ML-r2SCAN predicts that the (11-24) surface of TiCr3N6 [P63/mcm] has a surface energy γ of 1.58 J/m^2.

ML-r2SCAN gives Ca₂ScVO₆ [P4̄3n, No. 218] a mh* of 2.28 m_0.